Q: What does ML-HSE06 give for Sr2ErCr2NiWO10 (space group P2_1/c) (remark: 4f levels left out)?
A: The estimated E_gap is 1.85 eV.

Q: What does ML-r2SCAN give for B17Ca66Nb9Zr8 metallic glass (remark: a learned potential made the glass)?
A: The mass per unit volume is 2.22 g/cc.

Q: What does ML-r2SCAN give for SrZrV2O8 (space group I-4m2)?
A: The bulk modulus B is 142 GPa.

Q: What does ML-r2SCAN give for Ti2NbMo (space group Immm)?
A: The formation energy from the elements is -0.04 eV/atom.

Q: What does ML-r2SCAN give for the (01-12) surface plane of Ir3Al2 (space group R-3m)?
A: The specific surface energy is 2.29 J/m².

Task: estimate the ML-r2SCAN result for Tl2SrCr2O8 (space group P-3).
Answer: conduction-band effective mass 4.0 m_0

Q: What does ML-r²SCAN+rVV10 give for amorphous As59Al25Ca16 oxide (remark: a learned potential made the glass)?
A: The formation energy is -2.22 eV/atom.

Task: estimate the ML model of a learned potential result for amorphous As46Y27Al27 oxide.
Answer: density (d) 4.00 g/cc